Machine-learning estimates, not calculations

With ML-r2SCAN+rVV10, we obtain for hexagonal PdTe(10-10) on a monoclinic ZrTe3(001) substrate a work of separation of 0.3 J/m^2.
With ML-r2SCAN+rVV10, we obtain for I4/mcm Mo5Si3(101) on Pmmm KAuO2(011) (remark: this method failed a lab check: work of separation) a work of separation of 2.8 J/m^2.
Calculations on Pbcn Mo2C(010) on Fm-3m Cu(110) with ML-r2SCAN+rVV10 yield a work of separation of 3.5 J/m^2.
With ML-r2SCAN+rVV10, we obtain for CsCl-type PrHg(110) on an orthorhombic Ge2ON2(110) substrate (remark: this method failed a lab check: work of separation) a work of separation of 2.4 J/m^2.
With ML-r2SCAN+rVV10, we obtain for orthorhombic CsS(101) on a rhombohedral RbTbSe2(10-14) substrate a work of separation of 0.4 J/m^2.
Calculations on P-1 Te3SeO8(001) on Pmn21 Cu2HgSiS4(110) with ML-r2SCAN+rVV10 yield a work of separation of 0.2 J/m^2.
Calculations on cubic BaNbO3(111) on a cubic PrB6(111) substrate with ML-r2SCAN+rVV10 yield a work of separation of 2.8 J/m^2.
Calculations on hexagonal MoN(11-20) on a CsCl-type NdHg(110) substrate with ML-r2SCAN+rVV10 yield a work of separation of 3 J/m^2.